ZnGeN2 (Pna21), Zn migration by the interstitial mechanism, charge: 2, path: the easiest by ML-r²SCAN on a learned potential's paths → diffusion energy barrier 0.22 eV
Ca2LaGe4 (R32), La vacancy hopping, path: the easiest by ML-r²SCAN on a learned potential's paths → diffusion energy barrier 1.92 eV
Al2ZnGaAgHgSe7 (P-1), Hg vacancy hopping, ion charge: 1, path: the easiest by ML-HSE06 on a learned potential's paths → diffusion energy barrier 0.98 eV
nickel(II) oxide (P6_3mc), migration of the Ni interstitial, ion charge: 2, path: the easiest by ML-r²SCAN on a learned potential's paths → diffusion energy barrier 0.58 eV
ZnPdPt2O6 (Cmmm), O vacancy hopping, path: the easiest by ML-r²SCAN+rVV10 on a learned potential's paths → diffusion energy barrier 1.49 eV
RbThTe2F (P2_1/m), F vacancy hopping, ion charge: -1, path: the easiest by ML-HSE06 on a learned potential's paths → diffusion energy barrier 1.01 eV
Sr3LaRhO6 (R-3c), Sr vacancy hopping, ion charge: 2, path: the easiest by ML-r²SCAN on a learned potential's paths → diffusion energy barrier 1.58 eV
FeMoO4 (P2/c), O migration by the vacancy mechanism, charge: -2, path: the easiest by ML-HSE06 on a learned potential's paths → diffusion energy barrier 0.82 eV
Re7Mg3 (P-62c), Re vacancy hopping, path: the easiest by ML-r²SCAN on a learned potential's paths → diffusion energy barrier 2.20 eV
ScPd2Zn2 (C2/m), Sc vacancy hopping, path: the easiest by ML-r²SCAN on a learned potential's paths → diffusion energy barrier 1.22 eV
ordered Mg0.5Zn0.5Te (P-4m2), migration of the Te interstitial, path: the easiest by ML-HSE06 on a learned potential's paths → diffusion energy barrier 0.23 eV
Zr3SbN (Cmcm), N migration by the vacancy mechanism, path: the easiest by ML-r²SCAN on a learned potential's paths → diffusion energy barrier 2.51 eV
KAgPo (P4/nmm), Po vacancy hopping, path: the easiest by ML-HSE06 on a learned potential's paths → diffusion energy barrier 0.91 eV
Zr7Ni10 (Cmce), Ni vacancy hopping, path: the easiest by ML-r²SCAN on a learned potential's paths → diffusion energy barrier 0.98 eV
Ba4Sr3Zr3GeO18 (Cc), Ba vacancy hopping, ion charge: 2, path: the easiest by ML-r²SCAN on a learned potential's paths → diffusion energy barrier 2.06 eV
Na8CeO6 (R-3), O vacancy hopping, ion charge: -2, path: the easiest by ML-HSE06 on a learned potential's paths → diffusion energy barrier 1.05 eV